Machine-learning estimates, not calculations

compound; space group; case; method; result
bulk hexagonal BN; -; complex of a Ge_B substitution and a P_B substitution; ML-HSE06; binding energy for E_F pinned at mid-gap 1 eV
cubic diamond (C); -; interstitial Cr next to interstitial Cr; estimated HSE06; energy released by the reaction Cr_i(+1) + Cr_i(+1) → Cr_i–Cr_i(+2) 1.1 eV
wurtzite GaN; P63mc; F at a N site next to Zr on the Ga site; ML-HSE06; defect-pair binding energy for F_N(+2) + Zr_Ga(+1) → F_N–Zr_Ga(+3) -1.03 eV
monoclinic ZrO2; P21/c; S on O's site next to interstitial H; surrogate HSE06; binding energy of the complex formed via S_O(0) + H_i(-1) → S_O–H_i(-1) 0.28 eV